## rhombohedral Ba7Ti(AlO3)6 (space group R-3, no. 148)
ML-r²SCAN results
remark: without LO-TO splitting
highest phonon wavenumber at q = 0 (without LO–TO splitting): 905 cm^-1

## rhombohedral CsLaO2 (space group R-3m, no. 166)
ML-r2SCANh results
remark: without LO-TO splitting
highest phonon wavenumber at q = 0 (without LO–TO splitting): 416 cm^-1

## rhombohedral Co3Mn4O14 (space group R3, no. 146)
ML-r2SCAN+U results
remark: without LO-TO splitting
highest phonon wavenumber at q = 0 (without LO–TO splitting): 720 cm^-1

## Ca3CdS4 (space group P4/mmm)
ML-r2SCAN+rVV10 results
remark: without LO-TO splitting
highest phonon wavenumber at q = 0 (without LO–TO splitting): 294 cm^-1

## monoclinic Ag2SnTe3 (space group Cc, no. 9)
ML-r2SCANh results
remark: without LO-TO splitting
highest phonon wavenumber at q = 0 (without LO–TO splitting): 186 cm^-1

## triclinic Ca2Hf3Mg4O12 (space group P-1, no. 2)
ML-r²SCAN results
remark: without LO-TO splitting
highest phonon wavenumber at q = 0 (without LO–TO splitting): 737 cm^-1

## Sr3Ac6Cu13Ag8As6O26 (space group I4mm)
ML-r²SCAN results
remark: without LO-TO splitting
highest phonon wavenumber at q = 0 (without LO–TO splitting): 718 cm^-1

## monoclinic Ho2Sc3S6 (space group C2/m, no. 12)
ML-r²SCAN results
remark: without LO-TO splitting
highest phonon wavenumber at q = 0 (without LO–TO splitting): 337 cm^-1

## monoclinic Rb2CrSn4GeI14 (space group P2, no. 3)
ML-r2SCAN+rVV10 results
remark: without LO-TO splitting
highest phonon wavenumber at q = 0 (without LO–TO splitting): 184 cm^-1

## Ni2Mn3O8 (space group C2/m)
ML-r²SCAN results
remark: without LO-TO splitting
highest phonon wavenumber at q = 0 (without LO–TO splitting): 702 cm^-1

## monoclinic CaLaFeSnO6 (space group Pc, no. 7)
ML-r2SCAN+U results
remark: without LO-TO splitting
highest phonon wavenumber at q = 0 (without LO–TO splitting): 697 cm^-1

## triclinic Mn3VAuO10 (space group P-1, no. 2)
ML-r2SCAN+U results
remark: without LO-TO splitting
highest phonon wavenumber at q = 0 (without LO–TO splitting): 832 cm^-1

## Ta2O5 (space group C2/c)
ML-r²SCAN results
remark: without LO-TO splitting
highest phonon wavenumber at q = 0 (without LO–TO splitting): 950 cm^-1

## cubic YbAu (space group Pm-3m, no. 221)
ML-r²SCAN results
remark: without LO-TO splitting
highest phonon wavenumber at q = 0 (without LO–TO splitting): 105 cm^-1

## rhombohedral Sr3Lu4O9 (space group R3, no. 146)
ML-r2SCAN0 results
remark: without LO-TO splitting
highest phonon wavenumber at q = 0 (without LO–TO splitting): 685 cm^-1

## Na2Fe2Bi3O10 (space group Pnma)
ML-r²SCAN results
remark: without LO-TO splitting
highest phonon wavenumber at q = 0 (without LO–TO splitting): 602 cm^-1